Surrogate-model predictions for possibly hypothetical materials (not simulated directly).

ML-r2SCAN+rVV10 run on Mn₂Be₈Te₇S₃ [P4̄m2, no. 115] finished: mean lattice thermal conductivity with one isotope of each element at 300 K by the Boltzmann equation in r2SCAN = 19.6 W/(m K)
ML-r2SCAN run on Be₄NAsS₄ [Pmn2₁, no. 31] finished: energy of formation = -0.93 eV per atom
ML-r2SCAN run on (100)-oriented LiYMnO₄ surface [Cmm2, no. 35] finished: surface energy = 1.31 J/m²
ML-r2SCAN+rVV10 run on amorphous Al₀.₆₅Hf₀.₂₂Nb₀.₁₃O₁.₇₄ (remark: a learned potential made the glass) finished: formation energy = -3.29 eV/atom
ML-r2SCAN run on Nb2MoNi [P4/mmm], (110) surface finished: surface energy = 2.42 J/m²
ML-r2SCAN+rVV10 with HSE06 band edges run on cubic rubidium sulfide (111)/triclinic calcium pyrovanadate (101) heterojunction finished: valence offset (film less substrate) = 2.69 eV
ML-r2SCAN run on SrCaSi2P4 [I-4] finished: static permittivity = 18.2
ML-r2SCAN with hybrid band edges run on 4H-SiC channel with an a-Hf₀.₇Lu₀.₃O₁.₈₅ dielectric (remark: a learned potential made the glass; this method failed a lab check) finished: electron barrier = 0.72 eV